Estimates, from a fitted model

# ML-estimated Debye temperature [kelvin]; ML-estimated hardness [GPa]; ML-estimated thermal conductivity κ [W m⁻¹ K⁻¹]; ML-estimated bulk modulus [GPa]; ML-estimated highest zone-center phonon frequency [cm^-1]
TiOs2 is 360, 10.7, 13.9, 303, 310
ZrTiTa is 180, 2.92, 14.8, 113, 250
Nb0.97Ru1.03 is 310, 3.03, 23.2, 235, 180
Cu0.99Te0.4Bi0.549Zr0.061 is 170, 1.99, 2.23, 55, 200
LaRu3.85Rh0.15Sb12 (Im-3) is 270, 4.89, 2.14, 98, 240
iron monoantimonide is 320, 4.76, 5.6, 84, 250
PtAuTe4 (P2/m) is 190, 1.70, 1.61, 53, 170
Be3Fe2Si6O18 is 690, 12.1, 6.9, 142, 1200
NaCo2Ge9 is 340, 5.6, 10.8, 88, 300
Co2OsSi is 390, 8.9, 37.4, 303, 310
TmTa2Ge2 is 290, 6.0, 11.4, 143, 270
Na6MgO4 is 500, 3.05, 4.30, 59, 480
CaCd4In12 (Im-3) is 170, 1.48, 24.9, 44.9, 150
BMo3 is 550, 16.3, 38.6, 298, 520
Tb0.9Y0.1 (P63/mmc) is 170, 0.60, 7.0, 39.3, 130
BaTl2SnSe2O2 is 160, 1.68, 0.67, 32.2, 550